Machine-learning estimates, not calculations

{"compound": "4H-silicon carbide", "system": "diffusion of the Lu_{Si}-V_{Si} complex, singly negative", "method": "ML-DFT (r2SCAN)", "migration barrier [eV]": 4.31}
{"compound": "β-gallium(III) oxide", "system": "diffusion of the I_{O}-V_{O} complex, singly positive", "method": "surrogate DFT (r2SCAN)", "migration barrier [eV]": 3.53}
{"compound": "monoclinic zirconium dioxide", "system": "migration of the platinum interstitial, net charge +4", "method": "surrogate hybrid DFT (HSE06)", "migration barrier [eV]": 3.48}
{"compound": "θ-aluminum oxide", "system": "diffusion of the Nb_{Al}-V_{Al} complex, doubly negative", "method": "ML-estimated DFT (r2SCAN)", "migration barrier [eV]": 2.81}